Values estimated by a neural network for materials that may not exist.

We ran ML-r2SCAN meta-GGA on Ga2Si2Sn (Pca2_1, #29) and found that its bulk elastic modulus is 66 GPa.
We ran ML-HSE06 hybrid DFT on Ba6AsTe2I3 (C2/m, #12) and found that its predicted band gap is 0.00 eV.
When Be3SiB2 (I-42d, #122) is calculated with ML-r2SCAN meta-GGA (remark: without LO-TO splitting), the highest optical phonon frequency at Γ is 890 cm-1.
When a neutral vacant O site in Ga4Be2ZrO10 (P1, #1) (O-rich chemical potentials) is calculated with ML-r2SCAN meta-GGA, the E_form is 4.89 eV.
We ran ML-r2SCAN meta-GGA on TiSc6HfH15 (Imm2, #44) and found that its E_f is -0.67 eV per atom.
When one silver and one strontium atom with their lattice sites swapped in PtAg2Sr (Cmcm, #63) (charge: 0) is calculated with ML-r2SCAN meta-GGA, the ΔE for site exchange of a nearby atom pair is 1.78 eV.
We ran ML-r2SCAN meta-GGA on the Mn2NH (112) surface (I-42d, #122) and found that its H adsorption energy (r2SCAN) is -0.47 eV.
When amorphous Ge19Se21Te60 is calculated with ML-r2SCAN+D3 (remark: a learned potential made the glass), the predicted gap without tail states is 1.06 eV.